amorphous B66Si16H9N9 at 2.865 g/cm³ by ML-r²SCAN+rVV10 (remark: a learned potential made the glass) → Young's modulus 350 GPa
β-AlGaO3/β-AlGa0.5In0.5O3 on a (001) β-Al0.75Ga1.25O3 substrate by an ML model of a dielectric-dependent hybrid with spin–orbit coupling (remark: this method failed a lab check) → hole barrier from the first layer into the second -0.27 eV